Task: estimate the ML-r²SCAN+rVV10 with HSE06 band edges result for cubic HfO2(111) on orthorhombic CsPbBr3(010).
Answer: valence offset (film less substrate) -2.21 eV

Task: estimate the ML-r²SCAN+rVV10 with HSE06 band edges result for tetragonal InGaSb2(100) [zincblende (110)] on orthorhombic BeAl2O4(100).
Answer: valence offset (film less substrate) 3.24 eV

Q: What does ML-r²SCAN+rVV10 with HSE06 band edges give for tetragonal TmOI(001) on orthorhombic SrHfO3(010) (remark: 4f levels left out)?
A: The valence offset (film less substrate) is -0.37 eV.

Task: estimate the ML-r²SCAN+rVV10 with HSE06 band edges result for monoclinic MgV2O6(001) on cubic NaCl(100).
Answer: valence offset (film less substrate) 0.00 eV

Task: estimate the ML-r²SCAN+rVV10 with HSE06 band edges result for P63/mmc Sc2O2S(0001) on I-4 Ag2CoGeTe4(100).
Answer: valence offset (film less substrate) -0.94 eV

Task: estimate the ML-r²SCAN+rVV10 with HSE06 band edges result for cubic CdO(100) on orthorhombic BeO2H2(001).
Answer: valence offset (film less substrate) 1.86 eV

Q: What does ML-r²SCAN+rVV10 with HSE06 band edges give for orthorhombic Zn2SnO4(001) [spinel (100)] on cubic AlSb(110)?
A: The valence offset (film less substrate) is -2.44 eV.

Q: What does ML-r²SCAN+rVV10 with HSE06 band edges give for Pna21 BiInO3(010) on Pm-3m KMgF3(100)?
A: The valence offset (film less substrate) is 3.03 eV.

Q: What does ML-r²SCAN+rVV10 with HSE06 band edges give for P63/mmc MoTe2(0001) on Cmcm CaPtO3(011)?
A: The valence offset (film less substrate) is 0.91 eV.

Task: estimate the ML-r²SCAN+rVV10 with HSE06 band edges result for P21/m PbTi3O7(100) on Fd-3m La2Hf2O7(110).
Answer: valence offset (film less substrate) 0.91 eV

Q: What does ML-r²SCAN+rVV10 with HSE06 band edges give for F-43m CdTe(100) on Cmcm Sr2Ta2O7(010)?
A: The valence offset (film less substrate) is 2.88 eV.

Task: estimate the ML-r²SCAN+rVV10 with HSE06 band edges result for R3m GeTe(11-20) on I-42d AgGaTe2(110).
Answer: valence offset (film less substrate) 0.44 eV

Task: estimate the ML-r²SCAN+rVV10 with HSE06 band edges result for cubic ZnSe(110) on cubic La2Hf2O7(110).
Answer: valence offset (film less substrate) 1.99 eV

Task: estimate the ML-r²SCAN+rVV10 with HSE06 band edges result for trigonal Te(10-10) on monoclinic InTaO4(110).
Answer: valence offset (film less substrate) 3.03 eV

Q: What does ML-r²SCAN+rVV10 with HSE06 band edges give for P3121 GeO2(10-11) on Pm-3m BaZrO3(110)?
A: The valence offset (film less substrate) is -1.60 eV.

Q: What does ML-r²SCAN+rVV10 with HSE06 band edges give for Cmcm Gd3NbO7(100) on Fd-3m Si(111) (remark: 4f levels left out)?
A: The valence offset (film less substrate) is -3.24 eV.

Task: estimate the ML-r²SCAN+rVV10 with HSE06 band edges result for tetragonal LaOF(101) on monoclinic ZnV2O6(001).
Answer: valence offset (film less substrate) 0.24 eV

Task: estimate the ML-r²SCAN+rVV10 with HSE06 band edges result for P41212 TeO2(100) on P42/mmc PtS(101).
Answer: valence offset (film less substrate) -1.56 eV

Task: estimate the ML-r²SCAN+rVV10 with HSE06 band edges result for F-43m TiPtGe(110) on Fm-3m ZrO2(110), fit 2.
Answer: valence offset (film less substrate) 3.44 eV

Task: estimate the ML-r²SCAN+rVV10 with HSE06 band edges result for tetragonal Cu2ZnGeS4(001) on tetragonal Tb2O2Te(102), fit 2 (remark: 4f levels left out).
Answer: valence offset (film less substrate) -0.61 eV

Q: What does ML-r²SCAN+rVV10 with HSE06 band edges give for cubic CsPbBr3(110) on monoclinic Ga2O3(100)?
A: The valence offset (film less substrate) is 2.65 eV.

Q: What does ML-r²SCAN+rVV10 with HSE06 band edges give for I-42d AgGaSe2(101) on P-3m1 Ba3MgNb2O9(01-11)?
A: The valence offset (film less substrate) is 2.39 eV.

Q: What does ML-r²SCAN+rVV10 with HSE06 band edges give for P21/c Mg3P2O8(011) on Cmce Bi2TeO6(010)?
A: The valence offset (film less substrate) is -0.58 eV.

Task: estimate the ML-r²SCAN+rVV10 with HSE06 band edges result for orthorhombic Cu3PSe4(010) on TiO2(110) (P4_2/mnm).
Answer: valence offset (film less substrate) 2.55 eV

Q: What does ML-r²SCAN+rVV10 with HSE06 band edges give for cubic OsSi(100) on cubic BaSnO3(110)?
A: The valence offset (film less substrate) is 2.81 eV.

Task: estimate the ML-r²SCAN+rVV10 with HSE06 band edges result for orthorhombic AlInN2(100) [wurtzite (11-20)] on cubic Ge(100).
Answer: valence offset (film less substrate) -1.95 eV

Q: What does ML-r²SCAN+rVV10 with HSE06 band edges give for tetragonal ZnF2(110) on cubic Ge(110)?
A: The valence offset (film less substrate) is -4.91 eV.

Q: What does ML-r²SCAN+rVV10 with HSE06 band edges give for F-43m GaSb(110) on C2/m Ga2O3(100)?
A: The valence offset (film less substrate) is 3.29 eV.

Q: What does ML-r²SCAN+rVV10 with HSE06 band edges give for Pmn21 AgCu2PS4(110) on R-3c Ga2O3(01-12)?
A: The valence offset (film less substrate) is 2.43 eV.

Q: What does ML-r²SCAN+rVV10 with HSE06 band edges give for tetragonal Zr3GeO8(001) on orthorhombic Ca3VN3(100)?
A: The valence offset (film less substrate) is -4.06 eV.

Q: What does ML-r²SCAN+rVV10 with HSE06 band edges give for cubic CaSe(100) on tetragonal AlInP2(001) [zincblende (100)]?
A: The valence offset (film less substrate) is -0.69 eV.

Task: estimate the ML-r²SCAN+rVV10 with HSE06 band edges result for trigonal La2O2Se(01-11) on trigonal Pd3P2S8(0001).
Answer: valence offset (film less substrate) 1.79 eV